Machine-learning estimates, not calculations

According to ML-predicted HSE06, tin replacing a hafnium atom paired with an oxygen interstitial in polar orthorhombic HfO2 in Pca21 has a binding energy of the complex formed via Sn_Hf(0) + O_i(0) → Sn_Hf–O_i(0) of 0.11 eV.

At the ML-HSE06 level, Li in place of one Ga atom next to Ti on the Ga site in InGaZnO4 in P2/m (an ordered alloy) shows a E_B (neutral) of 2.88 eV.

At the surrogate HSE06 level, a Cr atom occupying a Ge site paired with Sr in place of one Ge atom in diamond-cubic Ge in Fd-3m shows a binding energy (positive if they attract) (between neutral defects) of 0.68 eV.

According to ML-predicted HSE06, a C atom occupying a Si site paired with substitutional Sb on the Si sublattice in 3C-SiC has a neutral-state association energy of 0.15 eV.

At the estimated HSE06 level, P on Si's site next to interstitial Be in alpha-quartz SiO2 shows a neutral binding energy of 1.47 eV.

At the ML-HSE06 level, K on the Ga sublattice with Ca on the Ga sublattice as its nearest neighbour in alpha-GaN shows a charge-conserving binding energy for Ca_Ga(-1) + K_Ga(-2) → Ca_Ga–K_Ga(-3) of -0.77 eV.

According to estimated HSE06, a Na atom at an interstitial site beside a N atom at an interstitial site in zinc-blende GaAs has a charge-neutral pair binding energy of 1.47 eV.

At the surrogate HSE06 level, Sn occupying one Ge site next to substitutional Ge on the O site in hexagonal GeO2 shows a binding energy (positive if they attract) (Ge_O(+3) + Sn_Ge(0) → Ge_O–Sn_Ge(+3)) of 1.51 eV.

At the surrogate HSE06 level, vanadium (V, which isn't a vacancy) on Si's site next to interstitial Ni in diamond cubic Si in Fd-3m shows a binding energy for vanadium_{Si}^{0} + Ni_{i}^{0} ⇌ (vanadium_{Si}–Ni_{i})^{0} (positive = bound) of 0.3 eV.

According to ML-estimated HSE06, Ca on In's site next to Sc on In's site in cubic In2O3 has a charge-neutral pair binding energy of 0.34 eV.

According to estimated HSE06, a K interstitial beside Ge in place of one Mo atom in 2H-MoS2 in P63/mmc has a binding energy (positive if they attract) (Ge_Mo(-2) + K_i(+1) → Ge_Mo–K_i(-1)) of 1.02 eV.

According to ML-HSE06, a nearest-neighbor pair of Nb substituting for Zr and Lu in place of one Zr atom in monoclinic ZrO2 has a neutral-state association energy of 3.57 eV.

According to estimated HSE06, a nearest-neighbor pair of a N interstitial and an In atom occupying a Si site in hafnon, HfSiO4 has a binding energy of the neutral pair of 2.72 eV.